# Approximate values from a learned model for materials that may not exist (not simulated directly)

ML-r2SCAN with HSE06's shift run on amorphous Zr₀.₅₃Ti₀.₂₄Mg₀.₂₃O₁.₇₇ (remark: a learned potential made the glass; this method failed a lab check) finished: predicted Tauc gap = 4.5 eV
ML-r2SCAN with HSE06's shift run on amorphous Zr93Ba7 oxide (remark: a learned potential made the glass; this method failed a lab check) finished: predicted Tauc gap = 5.1 eV
ML-r2SCAN with HSE06's shift run on amorphous Sr25As21Sb17Se37 (remark: a learned potential made the glass; this method failed a lab check) finished: predicted Tauc gap = 1.5 eV
ML-r2SCAN with HSE06's shift run on amorphous In₀.₁₆Te₀.₁₆S₀.₆₈ (remark: a learned potential made the glass; this method failed a lab check) finished: predicted Tauc gap = 1.2 eV
ML-r2SCAN with HSE06's shift run on amorphous Si58Ni29Fe13 oxide (remark: a learned potential made the glass; this method failed a lab check) finished: predicted Tauc gap = 4.7 eV
ML-r2SCAN with HSE06's shift run on amorphous Si₀.₃As₀.₃₄Se₀.₃₆ (remark: a learned potential made the glass; this method failed a lab check) finished: predicted Tauc gap = 1.8 eV
ML-r2SCAN with HSE06's shift run on amorphous Si81Hf9B5P5 oxide (remark: a learned potential made the glass; this method failed a lab check) finished: predicted Tauc gap = 6.8 eV
ML-r2SCAN with HSE06's shift run on amorphous Y57Ta28Hf15 oxide (remark: a learned potential made the glass; this method failed a lab check) finished: predicted Tauc gap = 5.1 eV